These calculated values have been blurred a little, so none is exact

Compound	Space group	System	Method	Remark	Result
4H-SiC	-	Be substituting for Si complexed with Be substituting for Si	approximate HSE06	Be_Si–Be_Si can rearrange into a lower defect	charge-state transition level (-2/-3) referenced to the VBM 1.24 eV
rutile (TiO2)	-	Nb substituting for Ti complexed with an interstitial H atom	approximate HSE06	sensitive to the host's soft mode	charge-state transition level (+2/0) referenced to the VBM 2.93 eV
GaN	-	Li substituting for Ga complexed with Li substituting for Ga	approximate HSE06	the host may rearrange around Li_Ga–Li_Ga(-1)	charge-state transition level (-1/-3) referenced to the VBM 1.59 eV
cubic Sc2O3	-	N substituting for O complexed with N substituting for O	approximate HSE06	-	charge-state transition level (+3/+2) referenced to the VBM 1.65 eV
quartz-type GeO2	-	Hf substituting for Ge complexed with a vacancy on the Ge sublattice	approximate HSE06	Hf_Ge–v_Ge(-2) can rearrange into a lower defect; Hf_Ge–v_Ge(-4) may not be converged	charge-state transition level (-2/-4) referenced to the VBM 4.72 eV
monoclinic HfO2	#14	Sn substituting for Hf complexed with an interstitial N atom	approximate HSE06	-	charge-state transition level (+3/+2) referenced to the VBM 0.85 eV
zinc-blende CdTe	F-43m	As on Te's site next to a vacancy of Cd	approximate HSE06	As_Te–v_Cd(+2) can rearrange into a lower defect; the host may rearrange around As_Te–v_Cd(-1); As_Te–v_Cd can rearrange into a lower defect	charge-state transition level (+2/-1) referenced to the VBM 0.41 eV
quartz (SiO2)	#154	N substituting for O complexed with an interstitial Cu atom	approximate HSE06	-	charge-state transition level (+1/0) referenced to the VBM 3.09 eV
diamond cubic Si	Fd-3m	Ge on Si's site next to interstitial C	approximate HSE06	-	charge-state transition level (0/-1) referenced to the VBM 1.03 eV
wurtzite BeO	P63mc	Li on Be's site next to a vacancy of Be	approximate HSE06	Li_Be–v_Be can rearrange into a lower defect	charge-state transition level (-1/-2) referenced to the VBM 2.4 eV
GaAs	-	Cu substituting for Ga complexed with S substituting for As	approximate HSE06	-	charge-state transition level (0/-1) referenced to the VBM 0.28 eV
AlN	-	S substituting for N complexed with a N interstitial	approximate HSE06	-	charge-state transition level (+1/0) referenced to the VBM 1.59 eV
h-BN	-	Be substituting for B complexed with Be substituting for B	approximate HSE06	-	charge-state transition level (-1/-2) referenced to the VBM 2.51 eV
zinc-blende GaP	F-43m	vacancy of Ga next to interstitial H	approximate HSE06	-	charge-state transition level (0/-1) referenced to the VBM 0.17 eV
baddeleyite (ZrO2)	-	C substituting for O complexed with an interstitial F atom	approximate HSE06	C_O–F_i(0) can rearrange into a lower defect; the host may rearrange around C_O–F_i(0); C_O–F_i(-1) can rearrange into a lower defect; the host may rearrange around C_O–F_i(-1); C_O–F_i can rearrange into a lower defect	charge-state transition level (0/-1) referenced to the VBM 3.71 eV
β-Ga2O3	#12	Al substituting for Ga complexed with Ca substituting for Ga	approximate HSE06	-	charge-state transition level (+1/0) referenced to the VBM 0.79 eV
α-Al2O3	R-3c	interstitial O next to interstitial O	approximate HSE06	-	charge-state transition level (+2/+1) referenced to the VBM 0.54 eV
zircon-type HfSiO4	-	F substituting for O complexed with a vacancy on the Hf sublattice	approximate HSE06	-	charge-state transition level (-1/-3) referenced to the VBM 1.95 eV
InGaZnO4	#10	Mg substituting for Zn complexed with an O interstitial, ordered arrangement of the alloy atoms	approximate HSE06	-	charge-state transition level (+1/0) referenced to the VBM 0.99 eV
ZnTe	F-43m	vacancy of Zn next to interstitial H	approximate HSE06	v_Zn–H_i(-3) is lower with its parts further apart	charge-state transition level (-1/-3) referenced to the VBM 2.39 eV
ordered Hf0.5Zr0.5O2	#7	Al substituting for Hf complexed with F substituting for O, ordered arrangement of the alloy atoms	approximate HSE06	-	charge-state transition level (+1/0) referenced to the VBM 0.76 eV
Ge	-	substitutional B dopant complexed with a substitutional N dopant	approximate HSE06	-	charge-state transition level (-3/-4) referenced to the VBM 0.69 eV
zinc-blende Si0.5Ge0.5	#216	Ga substituting for Si complexed with an interstitial H atom, ordered arrangement of the alloy atoms	approximate HSE06	-	charge-state transition level (0/-2) referenced to the VBM 1.63 eV
rutile SnO2	#136	F substituting for O complexed with N substituting for O	approximate HSE06	F_O–N_O(+5) may not be converged; the host may rearrange around F_O–N_O(+5)	charge-state transition level (+5/+1) referenced to the VBM 0.43 eV